These calculated values have been blurred a little, so none is exact

Within approximate HSE06, Al_Ge–P_Ge in alpha-quartz GeO₂ in P3₁21 is found to have a (1+/0) CTL above the VBM of 0.84 eV.
Interstitial Mg (Mgᵢ) diffusion in zinc-blende SZn (q = +2) was studied in approximate r2SCAN, where its barrier to long-range migration in three dimensions equals 1.24 eV.
Within approximate HSE06, In on Hf's site next to In on Hf's site in monoclinic HfO2 in P21/c is found to have an E_b (> 0 is attractive) for (In_Hf-In_Hf)²⁻ from In_Hf¹⁻ + In_Hf¹⁻ of -0.54 eV.
Within approximate HSE06, C on Al's site next to Cl on O's site in α-Al2O3 in R-3c (remark: C_Al–Cl_O(-3) has rearranged away from the named sites; C_Al–Cl_O(-4) can rearrange into a lower defect; C_Al–Cl_O(-4) has rearranged away from the named sites; C_Al–Cl_O(-4) may not be converged; C_Al–Cl_O can rearrange into a lower defect) is found to have a (3-/4-) CTL above the VBM of 7.01 eV.
Si_Hf–Si_Hf in hafnon (HfO₄Si) was studied in approximate HSE06, where its (1+/0) CTL below the CBM equals 6.25 eV.
Within approximate HSE06, N_O–Va_In in bixbyite In₂O₃ is found to have an E_b (> 0 is attractive) for Fermi level in the middle of the gap of 5.62 eV.
Within approximate HSE06, P_Si–Hᵢ in diamond cubic Si is found to have an E_b (> 0 is attractive) for (P_Si-Hᵢ)⁰ from P_Si¹⁺ + Hᵢ¹⁻ of 0.66 eV.
As_N–Va_Ga in hexagonal GaN was studied in approximate HSE06 (remark: As_N–v_Ga(0) can rearrange into a lower defect; As_N–v_Ga can rearrange into a lower defect), where its E_b (> 0 is attractive) for Fermi level at the valence band maximum equals 2.78 eV.